Surrogate-model predictions

{"formula": "trigonal germanium nitride (10-10)/tetragonal AlInP2(100) [zincblende (110)] stack", "xc": "ML-predicted r2SCAN+rVV10", "work of separation [J/m²]": 2.33}
{"formula": "P63/mcm Sc5Ge3(0001) on P63/mmc TlInS2(0001)", "xc": "ML-predicted r2SCAN+rVV10", "remark": "this method failed a lab check: work of separation", "work of separation [J/m²]": 1.53}
{"formula": "Li(110) on SiO2(101) (α-cristobalite structure)", "xc": "ML-predicted r2SCAN+rVV10", "remark": "this method failed a lab check: a work of adhesion's change between two substrates", "work of separation [J/m²]": 0.42}
{"formula": "orthorhombic Nb5B6(010)/tetragonal praseodymium oxybromide (001) stack", "xc": "ML-predicted r2SCAN+rVV10", "remark": "this method failed a lab check: work of separation", "work of separation [J/m²]": 0.74}
{"formula": "P6/mmm LaZn5(10-10) on P63/mmc Ho(0001)", "xc": "ML-predicted r2SCAN+rVV10", "work of separation [J/m²]": 2.77}
{"formula": "P63mc GaN(10-10) on Pmn21 Cu2MgSiSe4(110)", "xc": "ML-predicted r2SCAN+rVV10", "work of separation [J/m²]": 0.74}
{"formula": "rhombohedral calcium stannate (01-12)/cubic zinc aluminate (100) stack", "xc": "ML-predicted r2SCAN+rVV10", "work of separation [J/m²]": 2.69}
{"formula": "cubic LaCd(100)/tetragonal magnesium germanium phosphide (110) stack", "xc": "ML-predicted r2SCAN+rVV10", "remark": "this method failed a lab check: work of separation", "work of separation [J/m²]": 2.14}
{"formula": "trigonal platinum disulfide (0001)/hexagonal gallium nitride (10-10) stack", "xc": "ML-predicted r2SCAN+rVV10", "work of separation [J/m²]": 0.48}
{"formula": "orthorhombic cobalt monoboride (110)/cubic BaMoO3(100) stack", "xc": "ML-predicted r2SCAN+rVV10", "work of separation [J/m²]": 2.41}
{"formula": "Pnma Cr3C2(001) on P-421m BaTe3(001)", "xc": "ML-predicted r2SCAN+rVV10", "remark": "this method failed a lab check: work of separation", "work of separation [J/m²]": 2.06}
{"formula": "Fd-3m ZrW2(100) on Cmcm CaAg(001)", "xc": "ML-predicted r2SCAN+rVV10", "work of separation [J/m²]": 2.51}
{"formula": "R-3m YOF(0001) on P-3m1 SnSe2(0001)", "xc": "ML-predicted r2SCAN+rVV10", "work of separation [J/m²]": 0.38}
{"formula": "cubic HfRu(111)/rhombohedral alumina(0001) stack", "xc": "ML-predicted r2SCAN+rVV10", "remark": "this method failed a lab check: work of separation", "work of separation [J/m²]": 3.45}
{"formula": "hexagonal cobalt(0001)/rhombohedral bismuth telluride (0001) stack", "xc": "ML-predicted r2SCAN+rVV10", "remark": "this method failed a lab check: work of separation", "work of separation [J/m²]": 1.21}
{"formula": "rhombohedral bismuth(01-12)/tetragonal platinum manganese (101) stack", "xc": "ML-predicted r2SCAN+rVV10", "work of separation [J/m²]": 1.76}
{"formula": "niobium(110) on a tantalum pentoxide (100) (B-type pentoxide type) substrate", "xc": "ML-predicted r2SCAN+rVV10", "remark": "this method failed a lab check: a work of adhesion's change between two substrates", "work of separation [J/m²]": 2.15}
{"formula": "cubic silver(100)/orthorhombic calcium bromide (010) stack", "xc": "ML-predicted r2SCAN+rVV10", "remark": "this method failed a lab check: work of separation", "work of separation [J/m²]": 0.4}
{"formula": "tetragonal iridium oxide (110)/cubic PrMg(100) stack", "xc": "ML-predicted r2SCAN+rVV10", "work of separation [J/m²]": 5.3}
{"formula": "tetragonal tantalum dioxide (101)/tetragonal NbGa3(101) stack", "xc": "ML-predicted r2SCAN+rVV10", "work of separation [J/m²]": 2.33}
{"formula": "I41/amd TbAsO4(100) on R-3m LiCoO2(0001)", "xc": "ML-predicted r2SCAN+rVV10", "work of separation [J/m²]": 0.89}
{"formula": "rhombohedral lanthanum aluminate (11-20)/rhombohedral strontium orthovanadate (01-12) stack", "xc": "ML-predicted r2SCAN+rVV10", "work of separation [J/m²]": 1.29}
{"formula": "cubic Mo3Ge(111)/rhombohedral boron subphosphide (0001) stack", "xc": "ML-predicted r2SCAN+rVV10", "remark": "this method failed a lab check: work of separation", "work of separation [J/m²]": 3.72}
{"formula": "hexagonal Y5Si3(0001)/hexagonal niobium diboride (0001) stack", "xc": "ML-predicted r2SCAN+rVV10", "work of separation [J/m²]": 3.76}